Estimated by a model fitted to DFT

At the ML-predicted HSE06 level, the carbon-vacancy pair (Cᵢ–V_{Mg}) in rock-salt MgO shows a binding energy (positive if they attract) (v_Mg(-2) + C_i(0) → v_Mg–C_i(-2)) of 1.6 eV.
According to ML-estimated HSE06, the cobalt-lithium pair (Coᵢ–Li_{Be}) in wurtzite BeO [P6₃mc] has a binding energy (positive if they attract) (Li_Be(-1) + Co_i(+1) → Li_Be–Co_i(0)) of 1.08 eV.
At the ML-predicted HSE06 level, the nickel-nitrogen pair (Ni_{In}–N_{O}) in bixbyite In₂O₃ [Ia-3] shows a binding energy (positive if they attract) (between neutral defects) of 1.43 eV.
According to ML-predicted HSE06, the tantalum-calcium pair (Ta_{W}–Ca_{W}) in 2H-WSe₂ has a binding energy (positive if they attract) (Ca_W(-3) + Ta_W(-1) → Ca_W–Ta_W(-4)) of -1.23 eV.
According to estimated HSE06, the phosphorus-iron pair (P_{Ga}–Fe_{Ga}) in InGaZnO₄ [P2/m] (chemically ordered alloy) has a binding energy (positive if they attract) (Fe_Ga(0) + P_Ga(+2) → Fe_Ga–P_Ga(+2)) of 0.11 eV.
At the estimated HSE06 level, the rhenium-carbon pair (Re_{Zn}–C_{Se}) in sphalerite ZnSe shows a binding energy (positive if they attract) (C_Se(-1) + Re_Zn(+1) → C_Se–Re_Zn(0)) of 1.58 eV.
At the ML-predicted HSE06 level, the vacancy-carbon pair (V_{Al}–C_{O}) in theta-Al₂O₃ shows a binding energy (positive if they attract) (C_O(+3) + v_Al(-1) → C_O–v_Al(+2)) of 6.93 eV.
According to ML-predicted HSE06, Br on O's site next to interstitial Cu in monoclinic HfO2 [P21/c] has a binding energy (positive if they attract) (Br_O(+2) + Cu_i(+2) → Br_O–Cu_i(+4)) of -0.37 eV.
According to ML-estimated HSE06, the vacancy-strontium pair (V_{Si}–Sr_{Si}) in quartz (SiO₂) [P3₂21] has a binding energy (positive if they attract) (Fermi level at the valence band's top) of 4.59 eV.
According to ML-estimated HSE06, the chlorine-gallium pair (Clᵢ–Ga_{Si}) in 4H-SiC has a binding energy (positive if they attract) (Fermi level at mid-gap) of 0.83 eV.
At the ML-predicted HSE06 level, the hydrogen-oxygen pair (Hᵢ–O_{Ge}) in diamond-cubic Ge shows a binding energy (positive if they attract) (between neutral defects) of 2.19 eV.
At the ML-HSE06 level, Ge on Si's site next to interstitial Be in diamond cubic Si [Fd-3m] shows a binding energy (positive if they attract) (Ge_Si(0) + Be_i(+2) → Ge_Si–Be_i(+2)) of -0.04 eV.
At the ML-predicted HSE06 level, the beryllium-oxygen pair (Beᵢ–O_{N}) in BN [F-43m] shows a binding energy (positive if they attract) (O_N(0) + Be_i(0) → O_N–Be_i(0)) of 1.46 eV.
According to estimated HSE06, the oxygen-sodium pair (O_{As}–Na_{Ga}) in zinc-blende GaAs has a binding energy (positive if they attract) (Na_Ga(-1) + O_As(+1) → Na_Ga–O_As(0)) of 1.82 eV.
According to estimated HSE06, the vacancy-tin pair (V_{Zr}–Sn_{Zr}) in monoclinic ZrO₂ has a binding energy (positive if they attract) (Sn_Zr(0) + v_Zr(0) → Sn_Zr–v_Zr(0)) of 0.18 eV.
At the estimated HSE06 level, the calcium-aluminum pair (Ca_{Sn}–Al_{Sn}) in tetragonal rutile SnO₂ shows a binding energy (positive if they attract) (between neutral defects) of 1.18 eV.
According to ML-estimated HSE06, the sodium-zinc pair (Naᵢ–Zn_{Ga}) in CuAu-I ordered InGaAs₂ (chemically ordered alloy) has a binding energy (positive if they attract) (Zn_Ga(-1) + Na_i(+1) → Zn_Ga–Na_i(0)) of 0.38 eV.
At the ML-estimated HSE06 level, the vacancy-yttrium pair (V_{Hf}–Y_{Zr}) in HfZrO₄ [Pc] (chemically ordered alloy) shows a binding energy (positive if they attract) (between neutral defects) of 0.95 eV.
According to surrogate HSE06, the chromium-chromium pair (Crᵢ–Crᵢ) in beta-Ga₂O₃ [C2/m] has a binding energy (positive if they attract) (Cr_i(+1) + Cr_i(+1) → Cr_i–Cr_i(+2)) of 0.25 eV.
According to ML-predicted HSE06, Mg on Al's site next to interstitial Li in wurtzite AlN [P63mc] has a binding energy (positive if they attract) (Mg_Al(0) + Li_i(+1) → Mg_Al–Li_i(+1)) of 0.3 eV.
At the surrogate HSE06 level, Be on Ti's site next to interstitial H in rutile TiO2 [P42/mnm] shows a binding energy (positive if they attract) (Be_Ti(0) + H_i(+1) → Be_Ti–H_i(+1)) of 0.48 eV.
According to surrogate HSE06, Ca on La's site next to a vacancy of La in hexagonal La2O3 [P-3m1] has a binding energy (positive if they attract) (Ca_La(-1) + v_La(-1) → Ca_La–v_La(-2)) of 0.24 eV.
At the estimated HSE06 level, the zinc-copper pair (Zn_{O}–Cu_{Zn}) in wurtzite ZnO shows a binding energy (positive if they attract) (between neutral defects) of 1.33 eV.
According to estimated HSE06, the chlorine-silicon pair (Clᵢ–Si_{Y}) in cubic Y₂O₃ [Ia-3] has a binding energy (positive if they attract) (Si_Y(+2) + Cl_i(+1) → Si_Y–Cl_i(+3)) of 0.36 eV.
At the ML-HSE06 level, Hf on Sn's site next to N on O's site in alpha-SnO [P4/nmm] shows a binding energy (positive if they attract) (Hf_Sn(0) + N_O(-1) → Hf_Sn–N_O(-1)) of -0.01 eV.
At the surrogate HSE06 level, the lithium-carbon pair (Liᵢ–C_{Ga}) in hexagonal GaN shows a binding energy (positive if they attract) (C_Ga(+1) + Li_i(+1) + 2 e⁻ → C_Ga–Li_i(0)) of 0.95 eV.
According to ML-predicted HSE06, the carbon-selenium pair (Cᵢ–Se_{P}) in ZB InP has a binding energy (positive if they attract) (Se_P(+1) + C_i(-1) + e⁻ → Se_P–C_i(-1)) of 0.57 eV.
At the ML-predicted HSE06 level, the vanadium interstitial adjacent to substitutional lithium on the zirconium site in ZrSiO₄ [I4₁/amd] shows a binding energy (positive if they attract) (Li_Zr(-3) + vanadium_i(+3) → Li_Zr–vanadium_i(0)) of 4.25 eV.
According to ML-HSE06, a vacancy of Si next to interstitial Fe in zinc-blende SiGe [F-43m] (an ordered alloy) has a binding energy (positive if they attract) (v_Si(-1) + Fe_i(+1) → v_Si–Fe_i(0)) of 1.36 eV.
At the ML-HSE06 level, the lithium-copper pair (Liᵢ–Cuᵢ) in α-quartz GeO₂ [P3₁21] shows a binding energy (positive if they attract) (Cu_i(-1) + Li_i(+1) → Cu_i–Li_i(0)) of 1.68 eV.
At the ML-predicted HSE06 level, the molybdenum-cadmium pair (Mo_{W}–Cd_{W}) in 2H-WS₂ [P6₃/mmc] shows a binding energy (positive if they attract) (Cd_W(-3) + Mo_W(0) → Cd_W–Mo_W(-3)) of -0.13 eV.